Values estimated by a neural network for materials that may not exist.

ML-r²SCAN+rVV10 predicts that Pnma IrGe(101) on Fm-3m Cu(111), fit 2 has a work function difference (IrGe minus Cu) of 0.05 eV.

ML-r²SCAN+rVV10 predicts that Ni2Si(001) [Pnma] deposited on Ti5Si3(0001) [P6_3/mcm] has a work function difference (Ni2Si minus Ti5Si3) of 1.55 eV.

ML-r²SCAN+rVV10 predicts that CuTe(001) [Pmmn] deposited on BaAg2(011) [Imma] has a work function difference (CuTe minus BaAg2) of 2.43 eV.

ML-r²SCAN+rVV10 predicts that Cmcm TiSi2(010) on R-3m PtTe(0001) has a work function difference (TiSi2 minus PtTe) of -1.12 eV.

ML-r²SCAN+rVV10 gives In(001) [I4/mmm] deposited on Cr5B3(112) [I4/mcm] a work function difference (In minus Cr5B3) of -0.84 eV.

ML-r²SCAN+rVV10 gives LaZn(110) [Pm-3m] deposited on Cu(100) [Fm-3m] a work function difference (LaZn minus Cu) of -1.43 eV.

ML-r²SCAN+rVV10 predicts that HoTl(110) [Pm-3m] deposited on CoSi2(110) [Fm-3m], fit 2 has a work function difference (HoTl minus CoSi2) of -1.18 eV.

ML-r²SCAN+rVV10 gives I4/mmm ZrAl3(001) on Fm-3m Cu(110), fit 4 a work function difference (ZrAl3 minus Cu) of -0.31 eV.

ML-r²SCAN+rVV10 gives HoAs(100) [Fm-3m] deposited on SrNbO3(100) [Pnma], fit 4 a work function difference (HoAs minus SrNbO3) of 1.47 eV.

ML-r²SCAN+rVV10 predicts that Fe3Al(110) [Fm-3m] deposited on MgAg(100) [Pm-3m] has a work function difference (Fe3Al minus MgAg) of 0.73 eV.

ML-r²SCAN+rVV10 gives Co(111) [Fm-3m] deposited on K(100) [Im-3m] a work function difference (Co minus K) of 2.90 eV.

ML-r²SCAN+rVV10 predicts that Pnma TiSi(001) on P4/mcc NbTe4(111) has a work function difference (TiSi minus NbTe4) of -0.69 eV.

ML-r²SCAN+rVV10 gives R-3c LaCuO3(01-12) on Fm-3m TaC(100) a work function difference (LaCuO3 minus TaC) of 2.55 eV.

ML-r²SCAN+rVV10 gives Co(0001) [P6_3/mmc] deposited on W2C(101) [Pbcn] a work function difference (Co minus W2C) of 0.70 eV.

ML-r²SCAN+rVV10 gives P63/mmc Ti3SiC2(10-12) on Imma BaAg2(011) a work function difference (Ti3SiC2 minus BaAg2) of 2.13 eV.

ML-r²SCAN+rVV10 gives P4/mmm MnPt(101) on Pm-3m TiRu(110), fit 2 a work function difference (MnPt minus TiRu) of 0.38 eV.